To the reader: each result here is what a machine-learned model estimates the named functional would give, not a calculation or measurement. Some random noise has been added.

We report the surrogate HSE neutral-interstitial binding energy for C at an interstitial site held at a dopant-vacancy complex of composition Ga4V in α-germanium as about 5.3 eV.
Turning to the (Sn_Si–S_Ge) defect complex in zinc-blende SiGe (an ordered alloy), the surrogate HSE pair binding energy (neutral pair from neutral constituents, positive = bound) amounts to 1.0 eV.
Here the trap binding energy (last interstitial only, all species neutral, positive if trapped) for one Zr atom in an interstitial position attached to a vacancy decorated with four Ge on adjacent substitutional sites in diamond cubic silicon is given by surrogate HSE as 2.8 eV.
The surrogate HSE result for the total binding energy (energy released on assembling the neutral cluster from isolated neutral defects) of a vacancy decorated with three Bi and one Sn on adjacent substitutional sites in germanium is 5.19 eV.
The E_b (positive = bound) for neutral defects for a substitutional chromium atom complexed with a substitutional lithium atom in diamond cubic Si (Fd-3m, no. 227), according to surrogate HSE, is 2.0 eV.
For a monovacancy with one Sn and one B substituted in its first shell in α-Ge, the full dissociation energy (cost of separating the cluster into a vacancy and individual dopants, all neutral) expected from surrogate HSE is 1.2 eV.
Modelling the vacancy-dopant cluster GaTeV in diamond-cubic germanium with surrogate HSE, one finds that the total binding energy (fully separated minus clustered, neutral charge states throughout) is 3.6 eV.
In the surrogate HSE description of a single Ag interstitial held at a monovacancy with four N substituted in its first shell in diamond cubic Si (remark: all defects neutral), the incremental interstitial binding energy is about 2.1 eV.
We report the surrogate HSE E_bind for neutral defects (positive = bound) for the Ba_{Si}–Cl_{i} pair in diamond cubic Si as 1.74 eV.
The surrogate HSE result for the interstitial trapping energy of an interstitial Mn atom added to the Mg4V complex in diamond-cubic Ge (Fd-3m) (remark: all defects neutral) is 2.54 eV.
If you need the binding energy (neutral pair from neutral constituents, energy cost of separating the pair) for the Cu–H complex (Cu(Ge)–H(Si)) in zinc-blende Si0.5Ge0.5 (ordered mixed crystal), surrogate HSE gives about 1.3 eV.
In the surrogate HSE description of the iron–fluorine complex (Fe_i–F_Si) in diamond cubic silicon (Fd-3m, #227), the complex binding energy for neutral pair from neutral constituents (energy released on pairing) is 2.4 eV.
Based on surrogate HSE, the binding energy (positive if bound) for neutral pair from neutral constituents for Re substituting for Si next to Zn substituting for Si in zinc-blende SiGe (ordered alloy) is estimated at 0.3 eV.
With surrogate HSE, the total binding energy for the vacancy-dopant cluster CIn2V in diamond cubic elemental silicon (#227) (remark: all defects neutral) is about 3.5 eV.
